Surrogate-model predictions for real and hypothetical materials (not calculations).

We ran ML-r²SCAN on Sr2Zn2In2BiPd9 [P-3m1] and found that its Im(ε) at 633 nm is 14.6.
When C<sub>8</sub>H<sub>18</sub>Cl<sub>4</sub>Si<sub>2</sub> [P-62c, no. 190] is calculated with ML-r2SCAN+rVV10 shifted to the HSE06 gap, the birefringence value (Δn) at λ = 589 nm is 0.027.
When Ni<sub>3</sub>PuO<sub>6</sub> [R3, no. 146] is calculated with ML-r2SCAN+U, the effective hole mass parallel to the ab plane is 5.3 m_e.
We ran ML-r²SCAN on Zn2CuAg6 [C2/m] and found that its highest plasma frequency ω<sub>p</sub> in any direction is 8.35 eV.